{"compound": "Sr4Pt", "space_group": "Pm-3m", "method": "ML-r2SCAN", "lowest plasmon energy [eV]": 3.8}
{"compound": "B5 Co3 Ru1", "space_group": "P-1, triclinic", "method": "ML-r2SCAN", "lowest plasmon energy [eV]": 22.0}
{"compound": "Cu1 Rh1 Si2 Y1", "space_group": "I-4m2, tetragonal", "method": "ML-r2SCAN", "lowest plasmon energy [eV]": 16.9}
{"compound": "C1 N1 Re4", "space_group": "P-6m2, hexagonal", "method": "ML-r2SCAN", "lowest plasmon energy [eV]": 15.5}
{"compound": "PuNi2Si2", "space_group": "C2/c", "method": "ML-r2SCAN", "lowest plasmon energy [eV]": 16.9}
{"compound": "Sc2Cu5Ga5", "space_group": "Pmmm", "method": "ML-r2SCAN", "lowest plasmon energy [eV]": 14.5}
{"compound": "Pt2 Ru1 Sr5", "space_group": "C2/m, monoclinic", "method": "ML-r2SCAN", "lowest plasmon energy [eV]": 7.8}
{"compound": "Ba3 La6 Mg5 Pt4", "space_group": "R3, rhombohedral", "method": "ML-r2SCAN", "lowest plasmon energy [eV]": 10.2}
{"compound": "Os1 Rh36 Sn23", "space_group": "Fmm2, orthorhombic", "method": "ML-r2SCAN", "lowest plasmon energy [eV]": 17.4}
{"compound": "In1 Sc1 Te1", "space_group": "P4/nmm, tetragonal", "method": "ML-r2SCAN+rVV10", "lowest plasmon energy [eV]": 14.4}
{"compound": "Se4 Sn1 Ti1", "space_group": "C2/m, monoclinic", "method": "ML-r2SCAN+rVV10", "lowest plasmon energy [eV]": 17.4}
{"compound": "Zr6PdZn", "space_group": "I4/mmm", "method": "ML-r2SCAN", "lowest plasmon energy [eV]": 15.7}
{"compound": "Mn3CrGe11", "space_group": "C2/m", "method": "ML-r2SCAN", "lowest plasmon energy [eV]": 17.6}
{"compound": "As3 Ca1 Zn3", "space_group": "Pm-3n, cubic", "method": "ML-r2SCAN", "lowest plasmon energy [eV]": 13.7}
{"compound": "La3V3Zn5In4Pd3", "space_group": "Fddd", "method": "ML-r2SCAN", "lowest plasmon energy [eV]": 12.7}
{"compound": "Ni2 P2 Ti1", "space_group": "P-3m1, trigonal", "method": "ML-r2SCAN", "lowest plasmon energy [eV]": 20.3}
{"compound": "Cr2 Ga1 Ni5", "space_group": "C2/m, monoclinic", "method": "ML-r2SCAN", "lowest plasmon energy [eV]": 15.0}
{"compound": "Ag1 V4 Y1", "space_group": "F-43m, cubic", "method": "ML-r2SCAN", "lowest plasmon energy [eV]": 11.0}
{"compound": "ordered Zr1.5Hf0.5Ni", "space_group": "P4/mmm, tetragonal", "method": "ML-r2SCAN", "lowest plasmon energy [eV]": 15.9}
{"compound": "Ag4 Cu4 Mg3 Nb4 Zr1", "space_group": "R3m, rhombohedral", "method": "ML-r2SCAN", "lowest plasmon energy [eV]": 13.2}
{"compound": "CaLaB2C11", "space_group": "Cmm2", "method": "ML-r2SCAN", "lowest plasmon energy [eV]": 2.7}
{"compound": "Zr3TiGa2", "space_group": "Cmmm", "method": "ML-r2SCAN", "lowest plasmon energy [eV]": 16.2}
{"compound": "Cd2 Ga11 Mg14", "space_group": "P4/mmm, tetragonal", "method": "ML-r2SCAN", "lowest plasmon energy [eV]": 12.5}
{"compound": "Rh1 Sb2 Zr6", "space_group": "P-62m, hexagonal", "method": "ML-r2SCAN", "lowest plasmon energy [eV]": 17.0}